Ba vacancy (V_Ba) diffusion in ordered Ba0.5Sr0.5SiGeO5 (space group P-1, triclinic) (ion charge: 2, path: the easiest) was studied in ML-r2SCAN on a learned potential's paths, where its migration energy ΔEm equals 2.06 eV.

Within ML-HSE06 on a learned potential's paths, S vacancy (V_S) diffusion in NaCeGa4S8 (space group Cmmm, orthorhombic) (ion charge: -2, path: the easiest) is found to have a migration energy ΔEm of 0.82 eV.

Within ML-r2SCAN on a learned potential's paths, O vacancy (V_O) diffusion in YAlB2O6 (space group C2/c, monoclinic) (ion charge: 1, path: the easiest) is found to have a migration energy ΔEm of 0.87 eV.

O vacancy (V_O) diffusion in CsRb2KSb2O5 (space group Cm, monoclinic) (ion charge: -2, path: the easiest) was studied in ML-r2SCAN on a learned potential's paths, where its migration energy ΔEm equals 0.57 eV.

Fe migration by the interstitial mechanism in Fe3Hg (space group Fm-3m) (path: the easiest) was studied in ML-r2SCAN on a learned potential's paths, where its migration energy ΔEm equals 0.32 eV.

Ba vacancy (V_Ba) diffusion in Ba2Sm2HfO7 (space group P1, triclinic) (ion charge: 2, path: the easiest) was studied in ML-HSE06 on a learned potential's paths, where its migration energy ΔEm equals 2.02 eV.

La vacancy (V_La) diffusion in La3NbO7 (space group Cmcm, orthorhombic) (ion charge: 3, path: the easiest) was studied in ML-HSE06 on a learned potential's paths, where its migration energy ΔEm equals 1.66 eV.

Within ML-r2SCAN on a learned potential's paths, Bi vacancy (V_Bi) diffusion in TaBi2 (space group Im-3m, cubic) (path: the easiest) is found to have a migration energy ΔEm of 0.63 eV.